{"compound": "F3In2O2", "space_group": "P-1", "method": "ML-r2SCAN+U and HSE06", "strongest IR peak position [cm-1]": 524}
{"compound": "magnesium zinc selenide Mg4ZnSe5", "space_group": "R3m", "system": "Ni_Zn", "method": "ML-r2SCAN+rVV10, against HSE06's band edges", "deepest defect level measured from the nearest band edge [eV]": 0.95}
{"compound": "S2TeZn3", "space_group": "Fdd2", "method": "ML-r2SCAN+rVV10", "mean atomic volume [Å3/atom]": 22.2}
{"compound": "copper thallium holmium fluoride CuTlHoF6", "space_group": "P312", "method": "ML-HSE06", "remark": "4f levels left out", "predicted minimum direct band gap with spin-orbit coupling [eV]": 3.97}
{"compound": "Ta-Nb-V-Co compound Ta15NbVCo2", "space_group": "P-4", "method": "ML-r²SCAN", "magnitude of the spin polarization at the Fermi level [%]": 0.3}
{"compound": "Ba-La-Zn-Ag compound BaLa6Zn5Ag19", "space_group": "R-3m", "method": "ML-r²SCAN", "solar absorptance αs (opaque) [%]": 30.7}
{"compound": "CaLaInGa", "space_group": "C2", "method": "ML-r2SCAN+rVV10", "B/G": 1.70}
{"compound": "Ca5P4Pd6Zn4", "space_group": "P-1", "method": "ML-r²SCAN", "minimum plasma frequency [eV]": 1.43}
{"compound": "Ti2W", "space_group": "P-3m1", "method": "ML-r2SCAN+rVV10", "atomisation energy per atom including spin-orbit effects [eV per atom]": 5.81}
{"compound": "calcium hafnium titanium nitride Ca3HfTi2N6", "space_group": "C2/m", "method": "ML-r²SCAN", "effective LO phonon energy ħω_LO [meV]": 68.5}
{"compound": "Cd-In-Sr compound CdIn5Sr4", "space_group": "P4/mmm", "method": "ML-r²SCAN", "ε2^inter(2 eV)": 11.5}
{"compound": "STeZn2", "space_group": "P3m1", "method": "ML-r2SCAN+rVV10 and r2SCAN", "polaron-renormalised hole mass [m₀]": 0.81}